orthorhombic BaCdSiSe₄ [I222, #23]; ML-r2SCAN+rVV10; formation enthalpy -1.17 eV atom⁻¹